Surrogate-model predictions

According to ML-r2SCAN+rVV10, Pd3B(110) on MgTi2O5(001) (remark: this method failed a lab check: work of separation) has a W_sep of 1.45 J/m².